Learned estimates of DFT results for known or invented materials.

Calculations on GdMg5 in P-62m with ML-DFT (r2SCAN) yield an absorptive part of the interband relative permittivity at 1.5 eV of 28.5. Calculations on trigonal Al$_{2}$TiHf$_{2}$Sr$_{2}$N$_{4}$ in P3m1, No. 156 with ML-DFT (r2SCAN) yield a spectral extent of optical hyperbolicity of 0.089 eV. With ML-DFT (r2SCAN), we obtain for tetragonal Ta$_{3}$Gd$_{3}$LiNa$_{2}$Fr$_{3}$O$_{15}$ in P4/nmm, No. 129 a minimum lattice thermal conductivity κ$_{min}$ of 0.774 W/m-K. With ML-DFT (r2SCAN), we obtain for monoclinic C$_{6}$H$_{14}$N$_{8}$PdO$_{2}$ in P2$_{1}$/c, No. 14 an E$_{g}$ (r2SCAN, no SOC) of 2.36 eV. With ML-DFT (r2SCAN), we obtain for monoclinic VLaO$_{4}$ in C2/m, No. 12 a lattice contribution to the permittivity ε$_{latt}$ of 8.3. Calculations on monoclinic Ta$_{3}$LaO$_{9}$ in C2/m, No. 12 with ML-r2SCAN+U shifted to the HSE06 gap yield a photon energy hν at the 10 per micron onset of direct absorption of 4.95 eV. With ML-DFT (r2SCAN), we obtain for La8Si2AgPt3 in Immm a reflectivity for light of wavelength 450 nm of 42.2 %. With ML-DFT (r2SCAN), we obtain for Co2TiAl in Fm-3m an absorptive part of the interband relative permittivity at 2 eV of 18.9. Calculations on orthorhombic Sn$_{2}$NiLa$_{5}$ in Pbam, No. 55 with ML-DFT (r2SCAN) yield an unscreened plasma energy of the conduction electrons of 1.67 eV. Calculations on rhombohedral ordered Bi$_{2}$Te$_{1.5}$S$_{1.5}$ in R3m, No. 160 with ML-r2SCAN+rVV10 and r2SCAN yield a hole-polaron mass m$_{pol}$ of 0.46 m0. Calculations on trigonal NiTa$_{2}$Ba$_{3}$O$_{9}$ in P$\bar{3}$m1, No. 164 with ML-r2SCAN+U yield an estimated ∂E$_{g}$/∂(ln V) of 1.50 eV. With ML-DFT (r2SCAN), we obtain for orthorhombic Hf$_{3}$Si$_{8}$Ni$_{3}$Ir$_{3}$ in Imm2, No. 44 a largest spin magnetic moment in an atom-centered sphere of 0.31 μB.